Estimated by a model fitted to DFT

ML-r²SCAN+rVV10 gives the monoclinic Ni3Sn4 (20-1)/fcc Au (110) interface a W_sep of 2.2 J/m2. ML-r²SCAN+rVV10 predicts that the trigonal La2O2Se (0001)/rhombohedral TlErS2 (0001) interface has a W_sep of 0.28 J/m2. ML-r²SCAN+rVV10 predicts that C2/c LuNbO4(010) on Fm-3m LiCl(100) has a W_sep of 0.93 J/m2. ML-r²SCAN+rVV10 gives P43212 SiO2(001) on Fm-3m MgS(100) a W_sep of 1.65 J/m2.